Sr2Sc2O5 (space group C2/m), Gd substituting for Sc; an ML model of the study of a defect (r2SCAN, against HSE06's band edges) (remark: further charges may be stable); defect formation energy E_f (E_F at midgap, most favorable chemical potentials) 0.10 eV
Sr3GaHO4 (space group I4/mcm), (112) surface, from the bulk band edges; ML-HSE06; ionization potential (IP) 3.88 eV